Machine-learning estimates, not calculations

* silica(101) (I-42d) on a BaAgSb(0001) substrate: ML-predicted r2SCAN+rVV10 work of separation 1.71 J/m²
* copper gallium diselenide (101) on a lanthanum lutetium oxide (001) substrate: ML-predicted r2SCAN+rVV10 work of separation 1.24 J/m²
* TmIn3(111) on a neodymium antimonide (100) substrate: ML-predicted r2SCAN+rVV10 work of separation 1.14 J/m²
* La4Ti3O12(01-12) on a potassium bromide (100) substrate: ML-predicted r2SCAN+rVV10 work of separation 0.56 J/m²